## Mg3YPt [C2/m, no. 12]
ML-DFT-r2SCAN results
C12: 43 GPa

## Si14H26N2O12Zn [P-1, no. 2]
ML-r2SCAN+rVV10 results
C12: 9 GPa

## Sc4NiPd5 [Cccm, no. 66]
ML-DFT-r2SCAN results
C12: 114 GPa

## Co9Y7 [Pm-3m, no. 221]
ML-DFT-r2SCAN results
C12: 53 GPa

## GeIr7 [P-43m, no. 215]
ML-DFT-r2SCAN results
C12: 227 GPa

## K2F3 [C2/m]
ML-DFT-r2SCAN results
C12: 21 GPa

## Sc2CoRhGa4 [Amm2, no. 38]
ML-DFT-r2SCAN results
C12: 122 GPa

## Ti3Co2Rh [P4/mmm, no. 123]
ML-DFT-r2SCAN results
C12: 126 GPa

## La2IrGa [P21/m, no. 11]
ML-DFT-r2SCAN results
C12: 54 GPa

## Hg3In4S [Cmmm, no. 65]
ML-r2SCAN+rVV10 results
C12: 34 GPa

## sodium metastannate (Na2SnO3) [C2/c, no. 15]
ML-DFT-r2SCAN results
C12: 61 GPa

## Cr6Ge2Sn [P-62m, no. 189]
ML-DFT-r2SCAN results
C12: 55 GPa

## GaTiSbO6 [P42nm, no. 102]
ML-r2SCAN and HSE06 results
C12: 189 GPa

## La2PtGe2 [C2/m, no. 12]
ML-DFT-r2SCAN results
C12: 58 GPa

## BaCaGa2Al2 [P-3m1]
ML-DFT-r2SCAN results
C12: 25 GPa

## Sc2MnAuC [P4/mmm]
ML-DFT-r2SCAN results
C12: 48 GPa